- Ba$_2$LaAg$_5$Te$_6$ (barium lanthanum silver telluride) (#12), at 300 K: ML-DFT (r2SCAN) volumetric heat capacity at constant volume 1.31 MJ/(m³ K)
- Y2NiRuAu4 (I4/mmm): ML-DFT (r2SCAN) ε″ (interband, 1 eV) 36.2